{"formula": "Ra2CrSbO6", "sg": "Fm-3m", "xc": "ML-DFT-HSE06", "estimated energy gap [eV]": 2.60}